crystal, symmetry, functional, bulk modulus [GPa]
rhombohedral PtN4, "R-3m, rhombohedral", ML-r²SCAN, 35